Estimates from a network trained on simulations.

Zn$_2$Ni$_2$O$_5$ (zinc nickel oxide) (Cm)
functional: ML-r²SCAN+U
D(E$_F$): 0.112 per eV per atom

Y$_4$Ge$_6$Pd$_3$C (Cc)
functional: ML-DFT-r2SCAN
D(E$_F$): 0.330 per eV per atom

LiCoSi (lithium cobalt silicide) (P2$_1$/m)
functional: ML-DFT-r2SCAN
D(E$_F$): 0.290 per eV per atom

Mn$_2$SnN$_2$ (manganese tin nitride) (R-3m)
functional: ML-r²SCAN+rVV10
D(E$_F$): 0.336 per eV per atom

Ca$_2$SbBiN (P4/mmm)
functional: ML-r²SCAN+rVV10
D(E$_F$): 0.330 per eV per atom

Nb$_8$WGe$_2$ (niobium tungsten germanide) (C2/m)
functional: ML-DFT-r2SCAN
D(E$_F$): 0.73 per eV per atom

Gd$_3$InN (gadolinium indium nitride) (Pm-3m)
functional: ML-r²SCAN+rVV10
D(E$_F$): 0.317 per eV per atom

Sc-Ru-Zr compound Sc$_6$RuZr (I4/mmm)
functional: ML-DFT-r2SCAN
D(E$_F$): 0.91 per eV per atom

Sr$_{10}$Bi$_4$O$_3$ (strontium bismuth oxide) (I4/mmm)
functional: ML-r²SCAN+rVV10
D(E$_F$): 0.365 per eV per atom

Ti-Co-Sn compound Ti$_4$CoSn (P4/mmm)
functional: ML-DFT-r2SCAN
D(E$_F$): 0.75 per eV per atom

Ca3TiO (Pm-3m)
functional: ML-DFT-r2SCAN
D(E$_F$): 0.504 per eV per atom

Ti$_4$C$_3$O (Cmmm)
functional: ML-DFT-r2SCAN
D(E$_F$): 0.288 per eV per atom

La$_7$Te$_{11}$ (lanthanum telluride) (P3m1)
functional: ML-r²SCAN+rVV10
D(E$_F$): 0.148 per eV per atom

Ho$_2$HgSi$_3$ (holmium mercury silicide) (Amm2)
functional: ML-DFT-r2SCAN
D(E$_F$): 0.290 per eV per atom

Mg-Sc-Pd compound MgSc$_3$Pd$_4$ (I4/mmm)
functional: ML-DFT-r2SCAN
D(E$_F$): 0.552 per eV per atom

Ca-Ag-Sc compound CaAg$_2$Sc (Pnma)
functional: ML-DFT-r2SCAN
D(E$_F$): 0.68 per eV per atom

Sc$_2$Hf$_2$C$_2$NCl$_2$ (P-3m1)
functional: ML-DFT-r2SCAN
D(E$_F$): 0.195 per eV per atom

NaYTi2Bi2O2 (P4/nmm)
functional: ML-r²SCAN+rVV10
D(E$_F$): 0.249 per eV per atom

HoOSe$_2$ (Cmcm)
functional: ML-r²SCAN+rVV10
D(E$_F$): 0.154 per eV per atom

Cs-Pt compound CsPt$_2$ (Imma)
functional: ML-r²SCAN+rVV10
D(E$_F$): 0.426 per eV per atom

Sr$_3$SnSb$_6$S$_2$ (P-31m)
functional: ML-r²SCAN+rVV10
D(E$_F$): 0.084 per eV per atom

BaIn$_2$Te$_3$Pd$_2$Pt (P-3m1)
functional: ML-r²SCAN+rVV10
D(E$_F$): 0.328 per eV per atom

LaN$_2$Co$_9$ (R-3m)
functional: ML-DFT-r2SCAN
D(E$_F$): 0.67 per eV per atom

Ga-W compound Ga$_2$W (R-3m)
functional: ML-DFT-r2SCAN
D(E$_F$): 0.369 per eV per atom